| formula | space group | case | theory | remark | ionization energy of the deepest defect level, measured from the nearer band edge [eV] |
|---|---|---|---|---|---|
| Be1 S1 | F4̄3m, no. 216 | P_S | ML-r2SCAN, against HSE06's band edges | - | 1.67 |
| BePbN2 | Pna21 | Se on N's site | ML-r2SCAN, against HSE06's band edges | - | 0.261 |
| Bi1 O1 Rb3 | P2₁, no. 4 | Nᵢ | ML-r2SCAN+rVV10, against HSE06's band edges | - | 0.403 |
| Ga1 Ge2 Hg1 P4 | I4̄, no. 82 | Hᵢ | ML-r2SCAN, against HSE06's band edges | - | 0.216 |
| In2 N4 Si1 Sn1 | Pmn2₁, no. 31 | Fe_Sn | ML-r2SCAN, against HSE06's band edges | - | 0.60 |
| SnS | Cmcm | interstitial Zn | ML-r2SCAN+rVV10, against HSE06's band edges | - | 0.132 |
| Hf1 O2 | P2₁/c, no. 14 | Pᵢ | ML-r2SCAN, against HSE06's band edges | - | 2.76 |
| Ag2HgGeTe2Se2 | C2 | interstitial H | ML-r2SCAN+rVV10, against HSE06's band edges | - | 0.115 |
| Bi1 Cu1 I4 | P4₁22, no. 91 | Alᵢ | ML-r2SCAN+rVV10, against HSE06's band edges | - | 1.06 |
| B36 C1 Si9 Tm2 | Cm, no. 8 | Niᵢ | ML-r2SCAN, against HSE06's band edges | 4f levels left out | 0.73 |
| Cs1 Ga1 Se2 | C2/c, no. 15 | vanadium incorporated on the Ga sublattice | ML-r2SCAN, against HSE06's band edges | - | 1.19 |
| Mg3 O8 V2 | Cmce, no. 64 | Li_Mg | ML-r2SCAN, against HSE06's band edges | - | 1.01 |